At the ML-hybrid DFT (HSE06) level, Gd3Ir5O18 (P4/nmm) shows a predicted bandgap of 0.00 eV.
According to ML-r2SCAN+rVV10 with HSE06 band edges, Rh (111) on a rhombohedral perovskite-type LaAlO3 (10−14) substrate has a barrier height ΦBn of 2.04 eV.
At the ML-DFT (r2SCAN) level, tetragonal BaAc2Si6ON10 (No. 100) shows a bulk elastic modulus of 158 GPa.
At the ML-DFT (r2SCAN) level, amorphous Co70Al30 oxynitride with 10% N (remark: a learned potential made the glass) shows a static dielectric constant of 11.9.
According to ML-DFT (r2SCAN), triclinic K4WO5 (No. 2) has a ΔEf of -2.09 eV per atom.
At the ML-r2SCAN+rVV10 with HSE06 band edges level, a H interstitial defect in monoclinic Cs3GaSe2O3 (No. 3) (remark: further charges may be stable) shows a (0/−) thermodynamic transition level above the valence band edge of 1.87 eV.
At the ML-DFT (r2SCAN) level, tetragonal Fe4Zn (No. 87) shows an electrical resistivity at 300 K of 11.0 uOhm cm.
At the ML-DFT (r2SCAN) level, the tetragonal Cu6SnWSe8 (001) surface (No. 115) shows a specific surface energy of 0.32 J/m2.
According to ML-r2SCANh, monoclinic Ca2SnRuO6 (No. 14) has an ε∞ of 5.08.
According to ML-DFT (PBEsol), the rhombohedral Ta4Hg12Mo2Ir9Pd3 (01-12) surface (No. 160) has a work function of 4.61 eV.
According to ML-r2SCAN+U, rhombohedral Mn2HfSnO6 (No. 146) has a CBM effective mass of 0.39 m0.
At the ML-r2SCAN+D3 level, GaGeAsTe glass (atomic ratio Ga:Ge:As:Te = 8:12:22:58) (remark: a learned potential made the glass) shows an energy of formation per atom of 0.01 eV per atom.
According to ML-r2SCAN with HSE06 band edges, Ti2Ga3 on Si (001) (remark: this method failed a lab check) has a barrier height ΦBn of 0.29 eV.
At the ML-DFT (r2SCAN) level, the tetragonal Zn2SnGeP4 (102) surface (No. 82) shows an ionisation energy of 5.42 eV.
According to ML-hybrid DFT (HSE06), GeSiSe glass (atomic ratio Ge:Si:Se = 3:10:87) (remark: a learned potential made the glass) has a predicted E_gap (excl. tail states) of 2.38 eV.
According to ML-r2SCAN+rVV10, triclinic AgHoI4 (No. 1) has a bulk elastic modulus of 14.1 GPa.